Output of a DFT surrogate for known or invented materials (not first-principles results):

formula & space group & theory & refractive index at 589 nm (across c) \\
\hline
AgNaO & I4/mmm & ML-r2SCAN shifted to the HSE06 gap & 2.2 \\